Estimates, from a fitted model

The ML-estimated highest phonon frequency associated with niobium monoselenide is 32.4 meV.
The ML-estimated highest phonon frequency associated with TlNdS2 is 26.7 meV.